| crystal | symmetry | method | net moment [μB/atom] |
|---|---|---|---|
| Sn2Ta3B3 | Imma | ML-r2SCAN meta-GGA | 0.000 |